Surrogate-model predictions

With estimated r²SCAN+rVV10, we obtain for orthorhombic K2PtS2 (001) with a cubic TaN (100) overlayer (remark: this method failed a lab check: work of separation) a work of separation of 0.53 J/m².

With estimated r²SCAN+rVV10, we obtain for monoclinic Cu2GeSe3 (010) with a c-BN (110) overlayer a work of separation of 0.3 J/m².

With estimated r²SCAN+rVV10, we obtain for R-3m Ba3As2O8(01-12) on I-42d CuInSe2(110) a work of separation of 0.83 J/m².

Calculations on NiAl(110) on MoO3(100) (molybdite structure) with estimated r²SCAN+rVV10 (remark: this method failed a lab check: a work of adhesion's change between two substrates) yield a work of separation of 1.33 J/m².

Calculations on P2/c ScNbO4(010) on F-43m BeS(100) with estimated r²SCAN+rVV10 yield a work of separation of 1.93 J/m².

With estimated r²SCAN+rVV10, we obtain for Pm-3m K3AuO(110) on Pnma Sr3SiO(100) a work of separation of 1.35 J/m².

With estimated r²SCAN+rVV10, we obtain for a film of Al (001) on Al-terminated 211 MAX-type Ti2AlN (0001) (remark: this method has passed no lab check, and failed one on pairs that react) a work of separation of 2.26 J/m².

Calculations on cubic V3Si (110) with a tetragonal MoSi2 (101) overlayer with estimated r²SCAN+rVV10 yield a work of separation of 4.81 J/m².

With estimated r²SCAN+rVV10, we obtain for tetragonal TiAl3 (001) with a tetragonal BaNb4O6 (100) overlayer a work of separation of 2.96 J/m².

Calculations on R-3c InBO3(10-11) on R-3m KYS2(10-14) with estimated r²SCAN+rVV10 yield a work of separation of 0.92 J/m².

With estimated r²SCAN+rVV10, we obtain for rhombohedral CaCN2 (01-12) with a cubic HfRu (110) overlayer (remark: this method failed a lab check: work of separation) a work of separation of 1.21 J/m².

With estimated r²SCAN+rVV10, we obtain for hexagonal PtSb (10-10) with an orthorhombic PtGe2 (010) overlayer a work of separation of 1.29 J/m².